tetragonal tungsten bronze Ba3Nb4O15Ti / ML-r2SCAN meta-GGA / optical permittivity ε_opt: 4.9
N2O6Pt [P2_1/c, #14] / ML-HSE06 hybrid DFT / optical permittivity ε_opt: 3.4
GeNa3Se3 [I-4m2, #119] / ML-r2SCAN and r2SCAN+rVV10 / optical permittivity ε_opt: 4.9
Hf3N2O3 [Cm, #8] / ML-r2SCAN and r2SCAN+rVV10 / optical permittivity ε_opt: 5.1
Ba31NO31Sc [P4mm, #99] / ML-r2SCANh / optical permittivity ε_opt: 3.7
La2O4 [R3m, #160] / ML-r2SCAN meta-GGA / optical permittivity ε_opt: 4.2
I8Mg5S3Sn2 [P-3m1, #164] / ML-r2SCAN meta-GGA / ε∞ (r2SCAN): 5.6
BaK2MgSb2 [Pmc2_1, #26] / ML-r2SCAN and r2SCAN+rVV10 / optical permittivity ε_opt: 7.5
TbZrVSe2O10 [P21/m] / ML-r2SCAN meta-GGA / optical permittivity ε_opt: 3.9
As2Te3 [Cmc2_1, #36] / ML-r2SCANh / optical permittivity ε_opt: 15
CuGaSeTe [P-1, #2] / ML-r2SCAN meta-GGA / optical permittivity ε_opt: 10
Cs2K4Pb6Se13 [Pm, #6] / ML-r2SCAN meta-GGA / ε∞ (r2SCAN): 7.0
CaSb2O6 [P-31m] / ML-r2SCAN meta-GGA / optical permittivity ε_opt: 3.3
CrFe2Mo2O12 [Cm, #8] / ML-HSE06 hybrid DFT / optical permittivity ε_opt: 3.9
CrMg4NO4 [I4/mmm, #139] / ML-r2SCAN meta-GGA / optical permittivity ε_opt: 4.4
Ba2Ge3Hf2O12 [P2_12_12_1, #19] / ML-r2SCAN meta-GGA / optical permittivity ε_opt: 3.3
FeTi3Sn2(PO4)6 [C2] / ML-r2SCANh / optical permittivity ε_opt: 3.5
CaSi7P10 [P1] / ML-r2SCAN meta-GGA / optical permittivity ε_opt: 10
AsO4Pd [Pnc2, #30] / ML-r2SCANh / optical permittivity ε_opt: 9
O4PdRb6Se [P6_3mc, #186] / ML-HSE06 hybrid DFT / optical permittivity ε_opt: 3.5
In4S3Se [P2/m, #10] / ML-r2SCAN and r2SCAN+rVV10 / optical permittivity ε_opt: 7.4
CdLi2S4Si [Pmn2_1, #31] / ML-HSE06 hybrid DFT / optical permittivity ε_opt: 4.3
BaHfO8Se2Ta2 [P-1, #2] / ML-r2SCAN meta-GGA / optical permittivity ε_opt: 4.8
Ge2Ni12O24SnTi3 [R-3c, #167] / ML-HSE06 hybrid DFT / optical permittivity ε_opt: 4.5